Machine-learning estimates, not calculations

ML-predicted HSE06 gives interstitial Cl carrying total charge -1 in Y2O3 (bixbyite) a kinetic barrier to long-range diffusion of 1.54 eV.